Machine-learning estimates, not calculations

| Formula | System | Method | Remark | Thermodynamic +2/+1 level above the valence band [eV] |
|---|---|---|---|---|
| α-Al2O3 | nearest-neighbour pair of one Ta atom in place of a host Al atom and La on the Al sublattice | ML-predicted HSE06 | shallow levels aren't counted | 4.74 |